compound	symmetry	theory	direct absorption at 589 nm [per μm]
Fr14Na7CoMo7I44	P-1	ML-r²SCAN+rVV10 shifted to the HSE06 gap	3
NaCoUSe3	P2_1/m	ML-r²SCAN shifted to the HSE06 gap	16
BPu(PO4)2	C2	ML-r²SCAN shifted to the HSE06 gap	0
K2MgBeTl2Cl8	P2_1/m	ML-r²SCAN+rVV10 shifted to the HSE06 gap	0
Ag2MgCoF6	P2_1/c	ML-r²SCAN+U shifted to the HSE06 gap	0
Ba4HfAlTl2Se9	P2_1/c	ML-r²SCAN+rVV10 shifted to the HSE06 gap	2
C8H2Cl4S2	C2/c	ML-r²SCAN+rVV10 shifted to the HSE06 gap	0
HfV4O12	P-1	ML-r²SCAN shifted to the HSE06 gap	0